Estimated by a model fitted to DFT

Q: What does ML-predicted r²SCAN+rVV10 give for cubic LaMg2 (100) on hexagonal Ti (0001)?
A: The ideal work of separation is 2.54 J/m².

Q: What does ML-predicted r²SCAN+rVV10 give for cubic Al (111) on tetragonal Ba4Sb2O (001) (remark: this method failed a lab check: work of separation)?
A: The ideal work of separation is 0.94 J/m².

Task: estimate the ML-predicted r²SCAN+rVV10 result for I41/amd Sn(110) on Pm-3n Nb3Sn(110).
Answer: ideal work of separation 3.47 J/m²

Task: estimate the ML-predicted r²SCAN+rVV10 result for orthorhombic V2C (110) on cubic Pd16S7 (110).
Answer: ideal work of separation 4.72 J/m²

Task: estimate the ML-predicted r²SCAN+rVV10 result for cubic ScPd3 (100) on tetragonal IrO2 (110).
Answer: ideal work of separation 3.85 J/m²

Q: What does ML-predicted r²SCAN+rVV10 give for orthorhombic ScGe (010) on trigonal Ta2C (10-10)?
A: The ideal work of separation is 3.31 J/m².

Task: estimate the ML-predicted r²SCAN+rVV10 result for cubic ZnSe (110) on tetragonal CuAlSe2 (103).
Answer: ideal work of separation 0.44 J/m²

Task: estimate the ML-predicted r²SCAN+rVV10 result for a film of Ni (111) on matlockite-structured BiOCl (001) (remark: this method failed a lab check: a work of adhesion's change between two substrates).
Answer: ideal work of separation 0.52 J/m²

Task: estimate the ML-predicted r²SCAN+rVV10 result for I4/mmm TiAl3(101) on Pnma GeSe(100) (remark: this method failed a lab check: work of separation).
Answer: ideal work of separation 1.94 J/m²

Q: What does ML-predicted r²SCAN+rVV10 give for a film of Co (0001) on andalusite-structured Al2SiO5 (001) (remark: this method failed a lab check: a work of adhesion's change between two substrates)?
A: The ideal work of separation is 1 J/m².

Task: estimate the ML-predicted r²SCAN+rVV10 result for tetragonal V3S (110) on hexagonal MoP (10-10).
Answer: ideal work of separation 3.58 J/m²

Q: What does ML-predicted r²SCAN+rVV10 give for Fm-3m Pt(110) on Pnma YF3(010) (remark: this method failed a lab check: work of separation)?
A: The ideal work of separation is 0.46 J/m².

Q: What does ML-predicted r²SCAN+rVV10 give for orthorhombic ZrGe2 (010) on orthorhombic TaIrTe4 (001)?
A: The ideal work of separation is 1.04 J/m².

Q: What does ML-predicted r²SCAN+rVV10 give for cubic CoSi2 (111) on cubic PdSb2 (100)?
A: The ideal work of separation is 1.57 J/m².

Q: What does ML-predicted r²SCAN+rVV10 give for tetragonal CuAu (001) on orthorhombic PbBi2S4 (001) (remark: this method failed a lab check: work of separation)?
A: The ideal work of separation is 1.81 J/m².

Q: What does ML-predicted r²SCAN+rVV10 give for Pnma Co2Si(100) on P63/mmc YCuO2(10-10) (remark: this method failed a lab check: work of separation)?
A: The ideal work of separation is 1.73 J/m².

Q: What does ML-predicted r²SCAN+rVV10 give for Fm-3m Co(110) on P-6m2 NbN(10-11)?
A: The ideal work of separation is 3.83 J/m².

Q: What does ML-predicted r²SCAN+rVV10 give for hexagonal Ru (0001) on cubic Au (110)?
A: The ideal work of separation is 3.17 J/m².

Q: What does ML-predicted r²SCAN+rVV10 give for cubic CoSi (110) on cubic Rh (110)?
A: The ideal work of separation is 4.71 J/m².

Task: estimate the ML-predicted r²SCAN+rVV10 result for tetragonal MnPt (001) on cubic TaIr3 (111).
Answer: ideal work of separation 4.75 J/m²

Task: estimate the ML-predicted r²SCAN+rVV10 result for cubic Ir (100) on cubic Co2FeGa (100).
Answer: ideal work of separation 5.99 J/m²

Task: estimate the ML-predicted r²SCAN+rVV10 result for tetragonal Ni3P (110) on cubic SrTiO3 (100) (remark: this method failed a lab check: work of separation).
Answer: ideal work of separation 1.29 J/m²

Task: estimate the ML-predicted r²SCAN+rVV10 result for hexagonal Hf (10-11) on cubic PaIr3 (111).
Answer: ideal work of separation 4.7 J/m²

Task: estimate the ML-predicted r²SCAN+rVV10 result for cubic Cu (111) on orthorhombic Ni2Si (100).
Answer: ideal work of separation 3.19 J/m²